ML-HSE predicts that Sc$_4$InN$_5$ (space group I4/mmm) has an electronic permittivity of 7.94.